These calculated values have been blurred a little, so none is exact

compound, symmetry, case, theory, remark, result
baddeleyite-type HfO2, -, (N_O + Sr_Hf) complex, approximate HSE06, -, (3-/-) CTL above the VBM 2.29 eV
4H-SiC, P63mc, N on C's site next to N on C's site, approximate HSE06, N_C–N_C(+1) may not be converged, (+/2+) CTL above the VBM 2.53 eV